Surrogate-model predictions for possibly hypothetical materials (not first-principles results)

ML-r2SCAN+rVV10 with HSE06 band edges predicts that tetragonal Sr3Ti2O7(001) contacted by cubic Au(111) (remark: this method failed a lab check) has a φBn of 1.9 eV.
ML-r2SCAN+rVV10 predicts that a-Hf12.5Al11Si9Zr6.7O36.5N24.3 (remark: a learned potential made the glass) has a Young's modulus of elasticity of 155 GPa.